Estimated by a model fitted to DFT

Q: What does ML-r²SCAN+rVV10 give for F-43m GaAs(100) on I41/a SrMoO4(001)?
A: The ideal work of separation is 0.82 J/m2.